- tetragonal InMnMg2Se4 (space group #121): ML-r²SCAN+rVV10 bulk modulus 45.1 GPa
- trigonal In2Au11Ag7 (space group #164), (0001)-oriented surface: ML-DFT-r2SCAN work function 4.72 eV
- orthorhombic Rh3La2Si5 (space group #72), neutral lanthanum vacancy, La-rich chemical potentials: ML-r²SCAN+rVV10 formation energy 4.87 eV
- K3NaZnP14 (space group P1): ML-DFT-r2SCAN predicted band gap 2.27 eV
- cubic magnesium indium telluride (MgIn2Te4) (space group #227), (310)-oriented surface: ML-DFT-r2SCAN surface energy 0.29 J/m2
- hexagonal Rb3Se2S (space group #189), neutral rubidium vacancy, Rb-rich chemical potentials: ML-r²SCAN+rVV10 formation energy 3.37 eV
- Al0.9375Ga0.0625As/In0.25Al0.75As0.9375P0.0625 on GaAs(001): ML-HSE06 + spin-orbit coupling (remark: this method failed a lab check) electron barrier from the first layer into the second 0.02 eV
- orthorhombic CoBeC (space group #58), (001)-oriented surface: ML-DFT-r2SCAN work function 4.43 eV